This document contains no calculations or measurements, only machine-learned estimates of what each named method would give. Some random noise has been added.

For a single Ga atom replacing Ge placed at the LaZn5-on-Ge(001) interface (remark: an idealized interface), we find the ML-predicted r2SCAN dopant segregation energy to be -1.0 eV.
The segregation energy that ML-predicted r2SCAN assigns to the Se-on-Si substitution at the plane of contact between RhSi and Si(001) (remark: an idealized interface) is about -1.7 eV.
System: substitutional B on the Si site at the plane of contact between amorphous Al0.7Ca0.3O1.35 and SiGe3(001) (remark: an idealized interface; a learned potential made the glass); functional: ML-predicted r2SCAN; dopant segregation energy (positive if the dopant prefers the semiconductor interior to every interface site): about -0.6 eV.
For the Pd_i defect where amorphous Ta0.7Ga0.3O2.2 meets Si(001) (remark: an idealized interface; a learned potential made the glass), the ML-predicted r2SCAN interface segregation energy (lowest-energy interface site minus semiconductor bulk site) is about -0.91 eV.
Applied to an extra Cu atom between lattice sites at the buried interface of Cd-covered Si(001) (remark: an idealized interface), ML-predicted r2SCAN gives the energy of segregation (dopant at the optimal interface site minus dopant in the semiconductor) as -1.5 eV.
Within the ML-predicted r2SCAN approximation, the interface segregation energy for the amorphous Hf2La2O7/Si(001) interface with As substituting for Si (remark: an idealized interface; a learned potential made the glass) takes the value about -0.5 eV.
Note that the ML-predicted r2SCAN interface segregation energy (referenced to the dopant inside the semiconductor, negative if the best interface site attracts it) for In occupying one Ge site at the plane of contact between VSi2 and Ge(110) (remark: an idealized interface) is -1.0 eV.
ML-predicted r2SCAN predicts the interface segregation energy for an interstitial Nb atom at an interface site in the Ga/Si(111) stack (remark: an idealized interface) to be -2.21 eV.
According to ML-predicted r2SCAN, the dopant segregation energy for Ca on SiGe(110) with one Be atom in place of a host Si atom at the interface (remark: an idealized interface) equals -0.97 eV.
The bulk-to-interface transfer energy (dopant energy at the best interface site minus that in the semiconductor) obtained with ML-predicted r2SCAN for B substituting for Si at the interface between Ca5Ge3 and SiGe(110) (remark: an idealized interface) is -0.73 eV.
